Formula  Theory  Remark  ε(0)
amorphous 69.1SnO₂–24.5HfO₂–6.4In₂O₃ (mol%)  ML-DFT-r2SCAN  a learned potential made the glass  15.6